# Neural-network predictions

Q: What does ML-r2SCAN give for Rh in the Al matrix (T = 800 K)?
A: The GB segregation free energy is -0.51 eV.

Q: What does ML-r2SCAN give for the (10$\bar{1}$) surface plane of monoclinic CsLa$_{2}$InSe$_{2}$ (space group P2$_{1}$/c, no. 14)?
A: The surface energy per unit area is 0.32 J/m^2.

Task: estimate the ML-r2SCAN+rVV10 result for amorphous Si63P37 oxide (remark: a learned potential made the glass).
Answer: E-modulus 59 GPa

Task: estimate the ML-r2SCAN+rVV10 result for monoclinic Fr$_{3}$RbSr$_{3}$BiSb$_{5}$Pt$_{3}$ (space group P2$_{1}$, no. 4).
Answer: electron band mass 0.58 m₀